Surrogate-model predictions

| Formula | Symmetry | Case | Method | Result |
|---|---|---|---|---|
| Hf0.5Zr0.5O2 in hafnia's polar orthorhombic form, with Hf and Zr in alternate (001) planes | - | Cd on Zr's site next to Lu on Hf's site | estimated HSE06 | stabilization energy of the pair in Cd_Zr(-2) + Lu_Hf(-1) → Cd_Zr–Lu_Hf(-3) -0.22 eV |
| wurtzite GaN | P63mc | vacancy left by a missing Ga atom immediately neighbouring In substituting for Ga | estimated HSE06 | stabilization energy of the pair in In_Ga(0) + v_Ga(-3) → In_Ga–v_Ga(-3) 0.09 eV |
| monoclinic ZrO2 | - | one Nb atom in place of a host Zr atom next to substitutional Li on the Zr site | ML-predicted HSE06 | binding energy (positive if they attract) (Li_Zr(-3) + Nb_Zr(+1) → Li_Zr–Nb_Zr(-2)) 0.85 eV |
| β-Si3N4 | - | nearest-neighbor pair of a Zr atom occupying a Si site and B on the Si site | surrogate HSE06 | stabilization energy of the pair in B_Si(0) + Zr_Si(0) → B_Si–Zr_Si(0) 0.45 eV |
| monoclinic HfO2 | P21/c | Ti atom occupying a Hf site next to a Fe atom at an interstitial site | ML-HSE06 | binding energy for Ti_Hf(0) + Fe_i(0) → Ti_Hf–Fe_i(0) 0.66 eV |
| α-quartz SiO2 | - | complex of magnesium at a silicon site and a silicon atom at an interstitial site | ML-estimated HSE06 | fixed-charge binding energy (q = 0) 4.65 eV |
| sapphire (Al2O3) | - | La_Al-Cu_i complex | ML-estimated HSE06 | binding energy of the +3 complex 0.5 eV |
| 4H-SiC | - | Re at a site normally held by C next to O at an interstitial site | ML-estimated HSE06 | defect-pair binding energy for Re_C(0) + O_i(0) → Re_C–O_i(0) 2.21 eV |
| bulk 2H-WSe2 | - | Cu_W-Fe_i pair | ML-HSE06 | binding energy with pair and constituents neutral 2.57 eV |
| wurtzite ZnO | - | interstitial O atom in the first coordination shell of Lu at a site normally held by Zn | ML-estimated HSE06 | binding energy with pair and constituents neutral 0.37 eV |
| wurtzite AlN | - | W substituting for Al and Zr occupying one Al site side by side | ML-estimated HSE06 | binding energy of the complex formed via W_Al(+1) + Zr_Al(+1) → W_Al–Zr_Al(+2) -0.23 eV |
| α-SnO | - | Sr occupying one Sn site as a nearest neighbour of a single O vacancy | ML-estimated HSE06 | binding energy of the pair in charge state +2 0.14 eV |
| rutile SnO2 | - | I_O-O_i complex | estimated HSE06 | binding energy with the Fermi level at the conduction band's bottom 1.55 eV |
| InGaZnO4 | P2/m | Al at a site normally held by In paired with one Li atom in place of a host Zn atom at nearest-neighbour distance, an ordered alloy | ML-predicted HSE06 | stabilization energy of the pair in Al_In(0) + Li_Zn(0) → Al_In–Li_Zn(0) 0.11 eV |
| zinc-blende GaP | - | single Co interstitial and one Si atom in place of a host Ga atom on neighbouring sites | ML-predicted HSE06 | binding energy (positive if they attract) (Fermi level at the conduction band's bottom) 0.62 eV |
| bulk 2H-MoS2 | - | complex of a Re_Mo substitution and a Sc_Mo substitution | ML-estimated HSE06 | binding energy of the pair in charge state -1 0.93 eV |
| β-Ga2O3 | - | In_Ga substitutional defect paired with Te at a site normally held by O at nearest-neighbour distance | estimated HSE06 | binding energy (positive if they attract) (In_Ga(0) + Te_O(+4) → In_Ga–Te_O(+4)) 0.01 eV |
| fluorite CaF2 | - | complex of Nb on the Ca site and a N_i interstitial | ML-predicted HSE06 | binding energy of the neutral pair 4.25 eV |
| zinc-blende GaSb | - | Ti on the Ga sublattice with a single H interstitial as its nearest neighbour | estimated HSE06 | complex binding energy for total charge +2 -0.12 eV |
| bixbyite In2O3 | Ia-3 | complex of interstitial Mn and a single Cl atom replacing O at nearest-neighbour separation | estimated HSE06 | binding energy associated with Cl_O(+1) + Mn_i(+3) → Cl_O–Mn_i(+4) -1.24 eV |
| BN | F-43m | Ag occupying one B site adjacent to the Li_B substitutional defect | estimated HSE06 | neutral complex dissociation energy 2.12 eV |
| silicon | - | nearest-neighbour configuration of the Mn_i defect and Mg substituting for Si | ML-HSE06 | energy gain upon Mg_Si(-2) + Mn_i(+1) → Mg_Si–Mn_i(-1) 1.53 eV |
| diamond | - | nearest-neighbour configuration of the Fe_i defect and the Ni interstitial | surrogate HSE06 | binding energy with the Fermi level at the conduction band's bottom 1.47 eV |
| zinc-blende ZnSe | - | extra Se atom between lattice sites immediately neighbouring the Te-on-Se substitution | ML-predicted HSE06 | binding energy of the complex formed via Te_Se(0) + Se_i(+2) → Te_Se–Se_i(+2) 0.28 eV |